Surrogate-model predictions

estimated r2SCAN+rVV10 predicts that IrGe4 (0001) with a LaCu2 (10-11) overlayer has a W_sep of 2.6 J/m². estimated r2SCAN+rVV10 gives Im-3m Ra(110) on P6/mmm TaB2(0001) a W_sep of 2.51 J/m². estimated r2SCAN+rVV10 predicts that Fd-3m ZrW2(100) on Im-3m Ir3Ge7(100) has a W_sep of 4.22 J/m². estimated r2SCAN+rVV10 predicts that Fd-3m YNi2(111) on P63/mmc NiAs(10-10) has a W_sep of 3.31 J/m². estimated r2SCAN+rVV10 predicts that MnF2 (100) with a PbF2 (110) overlayer has a W_sep of 0.49 J/m². estimated r2SCAN+rVV10 predicts that I4/mmm Y2BiO2(103) on P63/mcm Hf5Al3N(10-10) has a W_sep of 1.81 J/m². estimated r2SCAN+rVV10 predicts that Zr5Te6 (10-10) with a Rh (111) overlayer has a W_sep of 2.92 J/m². estimated r2SCAN+rVV10 predicts that Pnma MgB4(001) on I-4 InPS4(100) has a W_sep of 1.75 J/m².